A fitted model's guesses for known or invented materials

ML-DFT-r2SCAN predicts that a neutral C vacancy (VC) in Er2CTe (Cmcm, No. 63) (C-rich) has a defect formation enthalpy ΔHf of 1.10 eV.